crystal & symmetry & case & method & result \\
\hline
Ti2IrV3 & P63/mmc & (10-12) surface & ML-RPBE & DFT-RPBE adsorption energy E$_{ads}$ of O -2.96 eV \\
(1 1 $\bar{2}$)-oriented Na$_4$FeRhO$_6$ surface & No. 5 & - & ML-RPBE & DFT-RPBE adsorption energy E$_{ads}$ of N 1.62 eV \\
(1 1 1)-oriented MnCoAl$_{14}$ surface & No. 123 & - & ML-DFT (r2SCAN) & r²SCAN ΔE$_{ads}$(F) -1.64 eV \\
BaAu5Sn3 & Cmcm & (010) surface & ML-RPBE & DFT-RPBE adsorption energy E$_{ads}$ of O 0.62 eV \\